A fitted model's guesses for real and hypothetical materials

When Zr6InFeRe3N10 [Cmcm] is calculated with ML-r2SCAN meta-GGA, the daylight transmission at 10 nm thickness is 29.5 %.